| Compound | Space group | Functional | Estimated band gap [eV] |
|---|---|---|---|
| orthorhombic La₅As₄S | Immm, no. 71 | ML-r2SCAN+rVV10 | 0.00 |
| tetragonal intermetallic ScTaPt₁₄ | P4/mmm, no. 123 | ML-r²SCAN | 0.00 |
| monoclinic CrSb(PO₄)₂ | P2₁/m, no. 11 | ML-r2SCAN+U | 2.81 |
| trigonal Y₂NbAl₅Co₂Au | P3m1, no. 156 | ML-r²SCAN | 0.00 |
| cubic intermetallic Y₉Nb | P4̄3m, no. 215 | ML-r²SCAN | 0.00 |
| rhombohedral BaSn₄(PO₄)₆ | R3̄, no. 148 | ML-r²SCAN | 4.60 |
| hexagonal intermetallic WPt₂ | P6₃/mmc, no. 194 | ML-r²SCAN | 0.00 |
| cubic barium niobium technetium fluoride (Ba₃NbTc₂F₁₉) | P2₁3, no. 198 | ML-r²SCAN | 2.67 |
| tetragonal Si₅H₈Cl₄ | I4̄, no. 82 | ML-r2SCAN+rVV10 | 4.17 |
| cubic molybdenum germanide (MoGe) | Fm3̄m, no. 225 | ML-r²SCAN | 0.00 |
| orthorhombic gadolinium gallium nitride (Gd₃GaN) | C222, no. 21 | ML-r²SCAN | 0.00 |
| hexagonal lutetium gallium nitride (Lu₃GaN₂) | P6₃/mmc, no. 194 | ML-r²SCAN | 0.00 |